Note: every value here is a machine-learned estimate of the named method's result; none was calculated or measured. Some random noise has been added.

In ML-predicted r2SCAN+rVV10, the separation energy per unit area (after relaxation, impurity kept on the side that minimizes the energy) associated with W(110) on N-ended ε-TaN-type TaN(11-21) with 5.0 C atoms per square nanometre between them (remark: this method has passed no lab check, and failed one on pairs that react) is 3.3 J/m2.
The table lists the ML-predicted r2SCAN+rVV10 relaxed separation work (lower of the values for leaving the impurity on the film or on the substrate) for W(110) deposited over 7.8 B atoms per square nanometre on V2C(111) (ζ-Fe2N structure) (remark: this method has passed no lab check, and failed one on pairs that react) as 5.59 J/m².
Density functional theory with ML-predicted r2SCAN+rVV10 puts the relaxed work of separation (cost per unit area of detaching the film, with the impurity on the more favourable face) for the In(101)/Co2Si-type Ni2Si(210) boundary decorated with 9.7 Zr atoms per square nanometre (remark: this method has passed no lab check, and failed one on pairs that react) at 3.02 J/m2.
Within the ML-predicted r2SCAN approximation, the impurity-modified work of separation for In(101) bonded to baddeleyite-type HfO2(-111) with 6.9e14 S atoms per square centimetre in between (remark: not checked against measurements) takes the value 0.6 J/m².
ML-predicted r2SCAN | MgO(110) (rock salt structure) coated with Pt(111), with an amount of B equivalent to 0.62 ML at the boundary (remark: not checked against measurements) | relaxed work of separation (impurity left on the energetically preferred surface) | about 2.4 J/m²
The film-substrate work of separation (including relaxation, with the impurity remaining on the surface where it is more stable) for an interface holding 9.8 F atoms per square nanometre between Bi(0001) and MnP-type NiGe(011) (remark: not checked against measurements), according to ML-predicted r2SCAN, is 0.26 J/m2.
